Surrogate-model predictions

Calculations on P6₃/mmc WS₂(0001) deposited on Fm3̄m ZrO₂(111) with surrogate r2SCAN+rVV10 yield a work of interfacial separation of 0.34 J m-2.

With surrogate r2SCAN+rVV10, we obtain for Pm3̄m CsPbCl₃(110) deposited on Pna2₁ MgGeN₂(010) a work of interfacial separation of 0.59 J m-2.

With surrogate r2SCAN+rVV10, we obtain for Pnma Cr₃C(011) deposited on Cmcm ScSi(111) a work of interfacial separation of 3.92 J m-2.

Calculations on P6/mmm VB₂(101̄2) deposited on Im3̄m Fe(100) with surrogate r2SCAN+rVV10 yield a work of interfacial separation of 5.54 J m-2.

With surrogate r2SCAN+rVV10, we obtain for Pm3̄m PrHg(110) deposited on P2₁/c SrNb₂O₆(010) (remark: this method failed a lab check: work of separation) a work of interfacial separation of 1.39 J m-2.

With surrogate r2SCAN+rVV10, we obtain for I41/amd MoB(001) on I4/mmm In(110) a work of interfacial separation of 1.89 J m-2.

With surrogate r2SCAN+rVV10, we obtain for P6̄m2 TaN(101̄1) deposited on P4/mbm YB₄(100) a work of interfacial separation of 3.79 J m-2.

With surrogate r2SCAN+rVV10, we obtain for Pm-3m HoHg(110) on P6/mmm LaZn5(11-21) a work of interfacial separation of 2.19 J m-2.

With surrogate r2SCAN+rVV10, we obtain for Im3̄m K(100) deposited on Fm3̄m NaCl(100) (remark: this method failed a lab check: work of separation) a work of interfacial separation of 0.16 J m-2.

With surrogate r2SCAN+rVV10, we obtain for Fm3̄m Al(100) deposited on Fm3̄m Rb₂O(111) (remark: this method failed a lab check: work of separation) a work of interfacial separation of 0.42 J m-2.

Calculations on Fm-3m Al(111) on P-62m CaAgAs(0001) with surrogate r2SCAN+rVV10 (remark: this method failed a lab check: work of separation) yield a work of interfacial separation of 0.71 J m-2.

With surrogate r2SCAN+rVV10, we obtain for P6₃/mcm Y₅Si₃(0001) deposited on P3̄m1 BaMg₂Sb₂(0001) (remark: this method failed a lab check: work of separation) a work of interfacial separation of 2.15 J m-2.

Calculations on P6₃/mmc Ta₃AlC₂(0001) deposited on Pm3̄m ScRh₃(111) with surrogate r2SCAN+rVV10 yield a work of interfacial separation of 5.22 J m-2.

Calculations on Fm3̄m ZrC(100) deposited on P4₂/mnm TaO₂(100) with surrogate r2SCAN+rVV10 yield a work of interfacial separation of 1.59 J m-2.

With surrogate r2SCAN+rVV10, we obtain for P6₃/mmc Tm(101̄1) deposited on Pm3̄m YbHg(100) a work of interfacial separation of 2.43 J m-2.

With surrogate r2SCAN+rVV10, we obtain for Fm3̄m Pd(110) deposited on Fd3̄m PrPt₂(111) a work of interfacial separation of 4.07 J m-2.